# ML estimates for real and hypothetical materials (not first-principles results)

Within ML-DFT-LDA, trigonal Hf$_{2}$Ti$_{3}$RuC$_{6}$ (No. 164) is found to have a G-modulus of 187 GPa.
Ta$_{3}$B$_{2}$ (100) [P4/mbm]/ZnSnF$_{6}$ (01$\bar{1}$2) [R$\bar{3}$] was studied in ML-r²SCAN+rVV10 with HSE06 band edges (remark: this method failed a lab check), where its Schottky barrier to the conduction band equals 0.37 eV.
Within ML-r²SCAN with HSE06 band edges, AlGaN$_{2}$ (10$\bar{1}$0) covered by Ta$_{3}$Au (remark: this method failed a lab check) is found to have a Schottky barrier to the conduction band of 1.60 eV.
Within ML-r²SCAN+rVV10 with HSE06 band edges, monolayer ZrNCl on Ta2Se (remark: this method failed a lab check) is found to have a Schottky barrier to the conduction band of 0.16 eV.
Within ML-HSE06 with spin–orbit coupling, the Zn$_{x}$Mg$_{1-x}$Te (x = 0.3125)/CdTe heterojunction grown on Hg$_{0.625}$Zn$_{0.375}$Te(001) (remark: this method failed a lab check) is found to have a valence band offset (Zn$_{0.3125}$Mg$_{0.6875}$Te relative to CdTe) of -0.53 eV.
Paired In-on-P and P-on-In antisites in monoclinic InPO$_{4}$ (No. 12) (charge: 0) was studied in ML-r2SCAN meta-GGA, where its formation energy of a pair of neighbouring anti-site defects equals 5.12 eV.
Within ML-r²SCAN with HSE06's shift, glassy Hf$_{0.68}$Al$_{0.32}$O$_{1.48}$N$_{0.24}$ (remark: a learned potential made the glass; this method failed a lab check) is found to have a predicted Tauc-plot optical bandgap of 4.36 eV.
Within ML-r2SCAN meta-GGA, monoclinic La$_{6}$SbAs$_{2}$P$_{3}$ (No. 3) is found to have a predicted energy gap of 0.05 eV.
monoclinic CaPd$_{3}$P$_{2}$(010) (No. 15) was studied in ML-RPBE, where its RPBE ΔE$_{ads}$(*H) equals -0.16 eV.
Within ML-r2SCAN meta-GGA, monoclinic GdAsO$_{4}$ (No. 13) is found to have an electronic dielectric permittivity ε$_{el}$ (r2SCAN meta-GGA) of 3.98.
Within ML-r2SCAN meta-GGA, Ti2Co2IrPtZn2 (P-4m2) is found to have a G-modulus of 74 GPa.
orthorhombic MnPtGa(231) (No. 46) was studied in ML-r2SCAN meta-GGA, where its E$_{ads}$(H) from r2SCAN equals -0.47 eV.